Output of a DFT surrogate for possibly hypothetical materials (not simulated directly).

We ran ML-r2SCAN+rVV10 with HSE06 band edges on the point defect Al_Mg in Cd2MgSe4Zn (space group I-4, no. 82) (remark: further charges may be stable) and found that its ε(+/0) − E_v is 2.2 eV.
We ran ML-DFT (r2SCAN) on Ga17Fe12 (space group I-43m) and found that its bulk elastic modulus is 111 GPa.
When the (001) surface of Na3Sr4Ca2O3 (space group Cmme) is calculated with ML-RPBE, the OH adsorption energy using the revised PBE functional of Hammer, Hansen and Nørskov is -1.7 eV.
We ran ML-DFT (r2SCAN) on RuV3W2 (space group P4/mmm, no. 123) and found that its Drude plasma frequency is 5.4 eV.